Surrogate-model predictions for real and hypothetical materials (not first-principles results):

Within ML-r²SCAN+rVV10, a film of monoclinic Pd7Se2(001) on cubic SnTe(100) (remark: this method failed a lab check) is found to have a work of separation W_sep of 1.73 J/m².
a film of hexagonal GaS(0001) on tetragonal Nb5Si3(100) was studied in ML-r²SCAN+rVV10 (remark: this method failed a lab check), where its work of separation W_sep equals 1.45 J/m².